Machine-learning estimates, not calculations

* 4H-SiC, nearest-neighbour pair of Pt occupying one C site and N at a site normally held by C: ML-predicted HSE06 energy released by the reaction N_C(+1) + Pt_C(+1) → N_C–Pt_C(+2) -0.15 eV